non-crystalline germanium-silicon-antimony-selenium (48 at.% Ge, 10 at.% Si, 18 at.% Sb and 24 at.% Se) by ML-r2SCAN with HSE06's shift (remark: a learned potential made the glass; this method failed a lab check) -> predicted Eg (Tauc) 0.48 eV
non-crystalline Si14.7Zr10.5Al9.8O65 by ML-r2SCAN with HSE06's shift (remark: a learned potential made the glass; this method failed a lab check) -> predicted Eg (Tauc) 5.65 eV
non-crystalline Al28.7Ba9.4Mg4.7O57.2 by ML-r2SCAN with HSE06's shift (remark: a learned potential made the glass; this method failed a lab check) -> predicted Eg (Tauc) 5.38 eV
amorphous Sb50Te30Se20 by ML-r2SCAN with HSE06's shift (remark: a learned potential made the glass; this method failed a lab check) -> predicted Eg (Tauc) 0.60 eV